tetragonal Sc₂Ba₄NaB₈O₁₈IBr₂ (P4₂nm) by ML-r²SCAN (remark: without LO-TO splitting) => top zone-centre optical mode 1446 1/cm
amorphous Ge76Ti15Zn9 oxide by ML-r²SCAN+rVV10 (remark: a learned potential made the glass) => modulus of elasticity in tension 51.7 GPa
film of PbTe(110) on cubic CdSe(110) by ML-r²SCAN+rVV10 (remark: this method failed a lab check) => work of separation 0.64 J m⁻²
SiS₂(010) with a VH₂(111) overlayer by ML-r²SCAN+rVV10 with HSE06 band edges (remark: this method failed a lab check) => Schottky barrier to the conduction band 1.03 eV